A fitted model's guesses for real and hypothetical materials (not simulated directly).

Calculations on YIr<sub>3</sub>Ge<sub>2</sub> (space group P6/mmm) with ML-r²SCAN yield a compression modulus of 204 GPa.
Calculations on Ca<sub>11</sub>Sc<sub>14</sub>Ag<sub>3</sub>O<sub>21</sub>F<sub>19</sub> (space group P-3m1) with ML-r²SCAN yield a compression modulus of 115 GPa.
With ML-r²SCAN, we obtain for MgZn<sub>3</sub>Cd<sub>6</sub>S<sub>10</sub> (space group R-3m) a compression modulus of 78 GPa.
Calculations on TbCrTeO<sub>6</sub> (space group Pmm2) with ML-r2SCAN+U yield a compression modulus of 168 GPa.
Calculations on MnRhCu<sub>4</sub> (space group C2/m) with ML-r²SCAN yield a compression modulus of 163 GPa.
With ML-r²SCAN, we obtain for Zr<sub>3</sub>Nb<sub>6</sub>C<sub>7</sub> (space group P-31m) a compression modulus of 234 GPa.
With ML-r²SCAN, we obtain for Cu<sub>2</sub>TaO<sub>3</sub> (space group P-6) a compression modulus of 123 GPa.
Calculations on KNa<sub>11</sub>Rh<sub>6</sub>F<sub>36</sub> (space group P3) with ML-r²SCAN yield a compression modulus of 34.4 GPa.
Calculations on Mn<sub>2</sub>NiGe<sub>3</sub> (space group Cmmm) with ML-r²SCAN yield a compression modulus of 103 GPa.
Calculations on Ti4WC4 (space group I4/m) with ML-r²SCAN yield a compression modulus of 239 GPa.
Calculations on IrPdIn<sub>4</sub> (space group P4/mmm) with ML-r²SCAN yield a compression modulus of 105 GPa.
Calculations on Ti<sub>2</sub>Be<sub>2</sub>NiPd<sub>10</sub> (space group P2) with ML-r²SCAN yield a compression modulus of 184 GPa.
Calculations on Ca<sub>2</sub>MgCu<sub>3</sub>Sb<sub>4</sub> (space group C2/m) with ML-r²SCAN yield a compression modulus of 60 GPa.
Calculations on MnCoNi4 (space group C2/m) with ML-r²SCAN yield a compression modulus of 194 GPa.
With ML-r2SCAN+rVV10, we obtain for ScHf<sub>6</sub>N (space group P6<sub>3</sub>mc) a compression modulus of 121 GPa.
With ML-r²SCAN, we obtain for In<sub>4</sub>Ti<sub>5</sub>ReN<sub>12</sub> (space group Imm2) a compression modulus of 199 GPa.